{"formula": "Rb2PdF6", "sg": "Fm-3m", "xc": "ML-r²SCAN", "remark": "without LO-TO splitting", "highest phonon wavenumber at q = 0 (without LO–TO splitting) [1/cm]": 593}
{"formula": "amorphous In74Ga19Sn7 oxide", "xc": "ML-r2SCAN+rVV10", "remark": "a learned potential made the glass", "formation energy per atom [eV per atom]": -1.82}
{"formula": "Rh2Ca5", "sg": "Pm-3m", "case": "(221) surface", "xc": "ML-r²SCAN", "surface energy [J m⁻²]": 0.68}
{"formula": "In6NP5", "sg": "P31m", "xc": "ML-r2SCAN+rVV10", "modulus of elasticity in shear [GPa]": 34.4}
{"formula": "ZrTe2/monolayer MoTe2 junction", "xc": "ML-r2SCAN+rVV10", "unrelaxed interfacial cleavage energy [J m⁻²]": 0.27}
{"formula": "Ag4ZnP12", "sg": "P21", "case": "neutral Zn vacancy, Zn-rich", "xc": "ML-r²SCAN", "energy of formation [eV]": 1.98}
{"formula": "interface between Hf5Sn3 and CdTe(001)", "xc": "ML-r²SCAN", "areal energy density of the interface [J m⁻²]": 0.28}
{"formula": "ZnTe(100) [F-43m] on top of HfO2(100) [Pca21]", "xc": "ML-r2SCAN+rVV10", "remark": "this method failed a lab check", "ideal work of separation [J m⁻²]": 0.55}
{"formula": "Sc2C(01-11) [P-3m1] on top of FeGa3(001) [P42/mnm]", "xc": "ML-r2SCAN+rVV10 with HSE06 band edges", "remark": "this method failed a lab check", "n-type barrier height [eV]": 0.40}
{"formula": "Li(110) on CaO(110) (rock salt structure)", "xc": "ML-r2SCAN+rVV10", "remark": "this method failed a lab check", "ideal work of separation [J m⁻²]": 1.48}
{"formula": "interface between Ti3SiC2 and BAs(001)", "xc": "ML-r2SCAN with HSE06 band edges", "remark": "this method failed a lab check", "n-type barrier height [eV]": 1.05}
{"formula": "CaMnTi(AsO4)3", "sg": "Cc", "xc": "ML-r2SCAN+U", "mh [m_e]": 3.05}
{"formula": "R-3m CdCl2(0001) on P4mm BaTiO3(100)", "xc": "ML-r2SCAN+rVV10 with HSE06 band edges", "valence band offset ΔEv (positive if lower in the substrate) [eV]": -1.92}
{"formula": "C14H15ClN4O", "sg": "P-1", "xc": "ML-r2SCAN+rVV10", "mh [m_e]": 9.5}
{"formula": "Cd4Al6O12Te", "sg": "I-43m", "xc": "ML-r²SCAN", "remark": "without LO-TO splitting", "highest phonon wavenumber at q = 0 (without LO–TO splitting) [1/cm]": 877}
{"formula": "Ba2Ti3O8", "sg": "Pmmn", "xc": "ML-HSE06", "estimated energy gap [eV]": 4.02}
{"formula": "Cu", "sg": "Fm-3m", "case": "dilute Co solute", "xc": "ML-r²SCAN", "enthalpy of dissolution of the solute from its elemental form [eV]": 0.53}
{"formula": "O30H22As2", "sg": "P-43m", "xc": "ML-r2SCAN+rVV10", "formation energy per atom [eV per atom]": -0.92}
{"formula": "Gd2Nb2O2S3", "sg": "C2/m", "case": "neutral Nb vacancy (V_Nb), Nb-rich", "xc": "ML-r²SCAN", "energy of formation [eV]": 1.78}
{"formula": "VCu3P2", "sg": "P21", "xc": "ML-r2SCAN+D4", "bulk modulus [GPa]": 143}
{"formula": "Y2Sc4O9", "sg": "P4bm", "xc": "ML-r²SCAN", "mh [m_e]": 3.5}
{"formula": "KTaO3/CaZr0.5Ge0.5O3 heterostructure (substrate: LSAT(001))", "xc": "an ML model of a dielectric-dependent hybrid with spin–orbit coupling", "remark": "this method failed a lab check", "conduction band offset ΔEc (positive if lower in the first layer) [eV]": 2.68}
{"formula": "Ag(Bi) alloy at 550 K", "xc": "ML-r²SCAN", "grain-boundary segregation free energy ΔG_seg [eV]": -0.33}
{"formula": "InAs0.875Sb0.125/In0.25Al0.75As on GaAs(001)", "xc": "ML-HSE06 with spin–orbit coupling", "remark": "this method failed a lab check", "conduction band offset ΔEc (positive if lower in the first layer) [eV]": 0.84}